Estimates, from a fitted model

Table. ML-estimated band gap [electron-volts].
Na10Cr4Ge2S15: 1.85
Na1.2K0.8SO4: 7.46
K0.16Rb0.84InO2: 3.60
Sr5Sm2Al2B4O17: 5.92
tetragonal CsPb2Cl0.61Br4.39 (I4/mcm): 3.70
Ge0.75C0.25: 0.98
monoclinic PdIn2(ON)2 (C2/m): 1.23
SbF5: 6.38
Al0.45Cd0.55Sb0.65Se0.35: 1.42
PtP2O6: 3.11
Hg2BN2Cl: 2.56
CsPb2Cl0.7Br4.3: 3.74
Hf0.2Si0.8Se2: 1.68
Bi0.15Sb1.85S3: 1.54
Rb6Zn9PdSe13: 1.81
Nd2Hf2S7: 1.54
K4DyBiTe3S2: 1.33
BrCl: 2.50
BaTi0.999Mo0.001O3: 3.21
Mg2Ge0.7Si0.3: 0.71
Sr0.9Ca0.1O: 5.64
Pb0.76Ge0.24Se: 0.34
Cs6Zn3Ge11Se28: 2.24
K2InAgBr6: 2.59